At the ML-r2SCAN+rVV10 level, Sm6FeGe2 (space group P-62m) shows an elastic constant (C11) of 93 GPa. At the ML-r2SCAN+SOC level, CaBPO5 (space group P3_221) shows a conduction spin splitting of 0.0 meV. At the ML-r2SCAN meta-GGA level, Pr3Sc8Se4S8 (space group Cmmm) shows a volume of 20.8 Å³ per atom. According to ML-r2SCAN meta-GGA, the (110) ZnSi surface (space group Pmmn) has a tensile surface stress averaged over directions of 0.53 N/m.